These calculated values have been blurred a little, so none is exact

| Compound | System | Functional | Complex binding energy, Fe_Ga(-1) + P_N(0) → Fe_Ga–P_N(-1) [eV] |
|---|---|---|---|
| wurtzite GaN | Fe_Ga-P_N pair | approximate HSE06 | 0.25 |